- Rb2Be2Si2O7 in Pnn2: ML-r2SCAN electron effective mass m* 0.50 mₑ
- C32H28N4NiO8 in P-1: ML-r²SCAN+rVV10 electron effective mass m* 6.9 mₑ
- Cd2Si3Sb6 in Pnma: ML-r²SCAN+rVV10 electron effective mass m* 0.32 mₑ
- Sr4Te2SeS in P2/m: ML-r²SCAN+rVV10 electron effective mass m* 0.40 mₑ
- MnCdPu2O8 in Cmmm: ML-r2SCAN electron effective mass m* 2.9 mₑ
- Mn4Fe4F25 in P1: ML-r²SCAN+U electron effective mass m* 6.2 mₑ
- Rb2LiAlAs2 in Ibam: ML-r²SCAN+rVV10 electron effective mass m* 0.33 mₑ
- RbAcSiO4 in P21/m: ML-r2SCAN electron effective mass m* 0.47 mₑ